Machine-learning estimates for materials that may not exist (not first-principles results):

BiSnBSe4 in P21, monoclinic by ML-r2SCAN+rVV10 (remark: without LO-TO splitting) -> maximum zone-center phonon frequency (no LO-TO splitting) 803 cm^-1
lithium bismuth sulfide LiBiS2 in P3m1, trigonal by ML-HSE -> predicted energy band gap 2.2 eV
platinum aluminum germanide PtAl4Ge5 in C2/m, monoclinic, (023) face by ML-r²SCAN -> work function 4.6 eV
BaSn0.5Ti0.5O3/K0.5Ag0.5Ta0.25Nb0.75O3 heterojunction (substrate: LaInO3(001)) by an ML model of a dielectric-dependent hybrid + spin-orbit coupling (remark: this method failed a lab check) -> conduction band discontinuity ΔE_c (positive if higher in K0.5Ag0.5Ta0.25Nb0.75O3) -1.4 eV
AuAsTe in Cm, monoclinic, interchange of one As atom and one Au atom, charge: 0 by ML-r²SCAN -> total energy change on exchanging the positions of two nearby atoms 0.3 eV
TlVCu13W3O19 in P21, monoclinic by ML-r2SCAN+U -> bulk modulus B 52 GPa
BaSmScZrO6 in Pmc21 by ML-r²SCAN -> high-frequency dielectric constant 4.5
Nb2CS2–MoTe2 monolayer interface by ML-r2SCAN+rVV10 -> work per unit area to rigidly separate the interface 0.4 J m⁻²
calcium vanadium technetium oxide Ca12V7TcO32 in P21, monoclinic by ML-r2SCAN+U and HSE06 -> high-frequency dielectric constant 3.6
Na(110)/CaTiO3(100) (orthorhombic perovskite type) interface by ML-r2SCAN+rVV10 (remark: this method failed a lab check) -> W_sep 0.9 J m⁻²
tetragonal WSi2(110) deposited on CrVO4-type InVO4(001) by ML-r2SCAN+rVV10 with HSE06 band edges (remark: this method failed a lab check) -> Schottky barrier to the conduction band 1.2 eV
GdAg2UO2Se2 in P4mm, tetragonal by ML-r²SCAN -> enthalpy of formation -2.0 eV atom⁻¹
V-Au compound V3Au4 in I4/mmm, tetragonal by ML-GGA-PBEsol -> bulk modulus B 185 GPa
amorphous ZrOxNy (O:N = 41:59) by ML-r²SCAN (remark: a learned potential made the glass) -> ε(0) 30
Ag(001)/La2SiO5(−101) (X1 oxyorthosilicate type) interface by ML-r2SCAN+rVV10 with HSE06 band edges -> Schottky barrier to the conduction band 2.8 eV
Sc2ErC3 in P4/n by ML-r²SCAN -> modulus of elasticity in shear 77 GPa
copper tin hafnium oxide Cu2SnHfO6 in P21/c, monoclinic by ML-r²SCAN -> hole effective mass m_h* 7 mₑ
KSr2Be6Ni3IO15 in P-1, triclinic by ML-r²SCAN -> static dielectric constant 10
Rb2Ag2ZrSe3S in P1, triclinic by ML-r2SCAN+rVV10 -> predicted energy band gap 2.1 eV
Ti3CO3 in P21/m, (001) surface by ML-r²SCAN -> work function 4.0 eV
amorphous Co0.58Si0.09B0.33 by ML-r²SCAN (remark: a learned potential made the glass) -> E_form -0.1 eV atom⁻¹
crystalline MoAlN2/amorphous HfO2 interface, with 4.5 interfacial O atoms per nm² by ML-r²SCAN (remark: a learned potential made the glass) -> unrelaxed W_ad 4.6 J m⁻²
barium magnesium arsenide BaMg5As4 in P-3m1, trigonal, K_Ba center, under the most favorable growth conditions for the defect by ML-r2SCAN with HSE06 band edges (remark: further charges may be stable) -> formation energy for E_F in the middle of the band gap -0.3 eV
Zr2SiN4 in Pnma, orthorhombic, neutral V_N center, nitrogen chemical potential at its upper limit by ML-r2SCAN+rVV10 -> formation energy E_f 3.6 eV